InSiTe₃ in C2/m, no. 12, point defect P_Te by ML-r2SCAN+rVV10 with HSE06 band edges (remark: further charges may be stable) -> transition level ε(0/+1) measured from the VBM 0.15 eV